ML estimates for real and hypothetical materials.

| Compound | Space group | Case | Theory | Remark | Result |
|---|---|---|---|---|---|
| CdBa$_2$O$_3$ | C2/c | pair of Ba_Cd and Cd_Ba antisite defects, charge: 0 | ML-r2SCAN+U | - | E$_f$ (close antisite pair) 1.84 eV |
| In0.25Ga0.75As0.3125P0.6875/In0.5Al0.5As0.3125P0.6875 on GaAs(001) | - | - | ML-HSE06 + SOC | this method failed a lab check | hole barrier from In$_{0.25}$Ga$_{0.75}$As$_{0.3125}$P$_{0.6875}$ into In$_{0.5}$Al$_{0.5}$As$_{0.3125}$P$_{0.6875}$ 0.24 eV |
| InAs/CdSe, (110) orientation, at the in-plane lattice constant of GaAs$_{0.3125}$Sb$_{0.6875}$ | - | - | ML-HSE06 + SOC | this method failed a lab check | electron barrier from InAs into CdSe 0.19 eV |
| AlYSiO$_5$ | P2$_1$/c | - | ML-r2SCAN | - | direction-averaged coefficient of linear thermal expansion (CLTE) at 300 K 4.5 10⁻⁶/K |
| W$_2$VTi | Fm$\bar{3}$m | (311) surface | ML-r2SCAN | - | surface energy 2.92 J m⁻² |
| Y2Be3N4 | Fmmm | - | ML-r2SCANh | - | electronic dielectric constant 5.65 |
| RuAl(110)–ML GaTe interface | - | - | ML-r2SCAN+rVV10 with HSE06 band edges | this method failed a lab check | electron injection barrier 0.79 eV |
| W$_4$MgSr$_6$O$_{18}$ | P1 | - | ML-r2SCAN+U | - | CBM effective mass 4.3 m0 |